{"formula": "rhombohedral MoB2 (10-14) on a tetragonal SmSF (001) substrate", "xc": "ML-r²SCAN+rVV10", "remark": "this method failed a lab check", "ideal work of separation [J m-2]": 1.16}
{"formula": "BaLiNaGeS4", "sg": "I-4", "xc": "ML-r2SCAN", "formation energy per atom [eV/atom]": -1.44}
{"formula": "spinel-type ZnGa2O4 (001) covered by Na (110)", "xc": "ML-r²SCAN+rVV10", "remark": "this method failed a lab check", "ideal work of separation [J m-2]": 1.13}
{"formula": "Sr2NaI6", "sg": "P-31m", "xc": "ML-r²SCAN+rVV10", "estimated E_gap [eV]": 0.00}
{"formula": "melt-quenched amorphous La0.79Si0.21O0.64N0.64", "xc": "ML-r²SCAN+rVV10", "remark": "a learned potential made the glass", "mass density [g cm⁻³]": 5.84}
{"formula": "perovskite calcium hafnium sulfide", "case": "T = 300 K", "xc": "ML-r2SCAN", "lattice thermal conductivity without isotope scattering [W m⁻¹ K⁻¹]": 2.47}
{"formula": "GaMgTlTe3 (010)", "sg": "Cm", "xc": "ML-r²SCAN+rVV10", "IP [eV]": 5.32}
{"formula": "Ag3(SbCl6)Cl2", "sg": "C2/m", "xc": "ML-r²SCAN+rVV10", "conduction-band effective mass [m_0]": 1.83}
{"formula": "crystalline HfMoC2 on amorphous Al2O3 with 7 O/nm² between them", "xc": "ML-r2SCAN", "remark": "a learned potential made the glass", "work per unit area to separate the interface without relaxation [J m-2]": 2.08}
{"formula": "Fr2HgTe2", "sg": "C2/m", "case": "neutral Fr vacancy, Fr-rich", "xc": "ML-r²SCAN+rVV10", "formation energy [eV]": 3.36}
{"formula": "melt-quenched amorphous Se77Sb19Ge4", "xc": "ML-r²SCAN+D3", "remark": "a learned potential made the glass", "ΔEf [eV/atom]": -0.05}
{"formula": "melt-quenched amorphous Hf54Si46 (density 2.759 g/cm³)", "xc": "ML-r²SCAN+rVV10", "remark": "a learned potential made the glass", "Young's modulus (Y) [GPa]": 175}
{"formula": "NaRb3Ni2F8", "sg": "P-3m1", "xc": "ML-r2SCAN", "hole eff. mass [m_0]": 39}
{"formula": "tungsten (W)", "case": "Mg in dilute solid solution", "xc": "ML-r2SCAN", "enthalpy of solution from the pure element [eV]": 1.34}
{"formula": "Bi2WLu6", "sg": "P-62m", "xc": "ML-r2SCAN", "formation energy per atom [eV/atom]": -0.40}
{"formula": "CrPSe", "sg": "P2_13", "xc": "ML-HSE06", "clamped-ion dielectric permittivity ε(∞)": 12.7}
{"formula": "V3Sn–Ge (110) interface", "xc": "ML-r2SCAN", "interfacial energy per unit area (γ_int) [J m-2]": 0.64}
{"formula": "1L-WS2 contacted by Tl (10-10)", "xc": "ML-r²SCAN+rVV10 with HSE06 band edges", "remark": "this method failed a lab check", "n-type barrier height [eV]": 0.32}
{"formula": "ordered Ba0.5Ca0.5S", "sg": "C2/m", "xc": "ML-PBEsol", "K0 [GPa]": 49.8}
{"formula": "Mg2SiTe4", "sg": "Pnma", "case": "Te antisite on the Si site (Te_Si)", "xc": "ML-HSE06", "remark": "further charges may be stable", "(0/1-) charge transition level above the VBM [eV]": 1.31}
{"formula": "KSrAs", "sg": "P4/nmm", "case": "Ra on As's site, in the growth that favours it most", "xc": "ML-r²SCAN with HSE06 band edges", "remark": "further charges may be stable", "formation energy (EF = Eg/2) [eV]": 1.93}
{"formula": "NaK2AlH6", "sg": "R-3", "xc": "ML-r2SCAN", "formation energy per atom [eV/atom]": -0.31}
{"formula": "amorphous Sn50Zn32Al18 oxide", "xc": "ML-r²SCAN+rVV10", "remark": "a learned potential made the glass", "Young's modulus (Y) [GPa]": 125}
{"formula": "CaTh2Ga2", "sg": "I4/mmm", "case": "neutral Ca vacancy, Ca-rich", "xc": "ML-r2SCAN", "formation energy [eV]": 1.91}
{"formula": "orthorhombic Ru5Si3 (100) on a hexagonal CdS (10-10) substrate", "xc": "ML-r²SCAN+rVV10", "remark": "this method failed a lab check", "ideal work of separation [J m-2]": 1.89}
{"formula": "cadmium tetraphosphide (CdP4)", "sg": "P2_1/c", "case": "Ge-on-P substitution (Ge_P)", "xc": "ML-HSE06", "remark": "further charges may be stable", "(0/1-) charge transition level above the VBM [eV]": 0.00}
{"formula": "a-La0.6Al0.4O1.5/SiGe heterojunction", "xc": "ML-r²SCAN with hybrid band edges", "remark": "a learned potential made the glass; this method failed a lab check", "conduction band offset (La0.6Al0.4O1.5 relative to SiGe) [eV]": 2.40}
{"formula": "Pd5Cu", "sg": "I4/mmm", "case": "(116) surface", "xc": "ML-PBEsol", "vacuum work function [eV]": 5.23}
{"formula": "Zr2Sr2O5", "sg": "Fm-3m", "xc": "ML-HSE06", "estimated E_gap [eV]": 0.00}
{"formula": "ordered In0.25Ga1.75Bi10Au7Se", "sg": "P4mm", "xc": "ML-r²SCAN+rVV10", "shear modulus [GPa]": 17.8}
{"formula": "amorphous SiO2/HfO2 with a mixed-oxide dipole layer (75% Ba, 25% P)", "xc": "ML-r2SCAN", "remark": "a learned potential made the glass; this method failed a lab check; the HfO2 is largely crystalline", "threshold-voltage change (ΔVTH) [V]": -1.180}
{"formula": "fcc Pt (100)/orthorhombic SrBr2 (001) contact", "xc": "ML-r²SCAN+rVV10 with HSE06 band edges", "remark": "this method failed a lab check", "n-type barrier height [eV]": 2.72}